Estimates, from a fitted model

ML-estimated volume per atom [Å^3]
ClH₆CSb | 13.55
ReH₅Si₂O₃ | 11.76
Na6CaH2SO4 | 15.18
Ag6H4BrNF2 | 14.22
ZnCaP₂O₇ (P1̄) | 11.55
C₇H₅BrO₅Sr (P1̄) | 11.73
N₂GeSeSCl₂ | 23.5
PW0.92Mo0.08O5 | 13.92
Tl6AuBr10 (P-1) | 33.1
ZrV₂H₆CO₈ | 9.97
Fe₂H₃O₄ (P2₁/c) | 8.48
Rb₀.₇K₀.₃SmS₂ | 28.0
Si₃Fe₂₇B₁₄ (P2₁/m) | 9.41
Cd₁₃Fe | 20.9
Co2CuH4O2F8 | 10.16
LiGe₄O₃N₂H₄Br | 14.72